Neural-network predictions for possibly hypothetical materials.

When a-Ti$_{0.43}$Te$_{0.39}$Ga$_{0.18}$ is calculated with ML-r2SCAN (remark: a learned potential made the glass), the static dielectric constant ε$_{0}$ is 19.5.

We ran ML-r2SCAN on amorphous zirconium boron oxynitride (Zr$_{0.81}$B$_{0.19}$O$_{1.556}$N$_{0.233}$) (remark: a learned potential made the glass) and found that its static dielectric constant ε$_{0}$ is 21.9.